Estimates, from a fitted model

compound | ML-estimated refractive index
SnMgAs2 (space group #122): 3.2
RuH2BaO2F3: 1.7
Be4Ca6NaB3As10: 3.2
Rb2SbF5: 1.5
CoSnPbBrF7: 1.7
Ba5Ge3O11: 1.8
Cr6TiBa4K4O26: 1.9
Li0.084Na0.616Ba0.3Nb0.19Ti0.81O3: 2.2
La0.8Bi1.2Ti4O11: 2.5
Ga2Cd3S6 (space group #58): 2.4
SnSiO4: 1.8
Na2Zn2S3O12: 1.6
CuCs2P2H4O9: 1.6
Ca3.19Nd0.81Bi3: 3.8
KFC2N2: 1.5
Mg0.035Zr0.035Al0.93N0.96O0.04 (space group #186): 2.1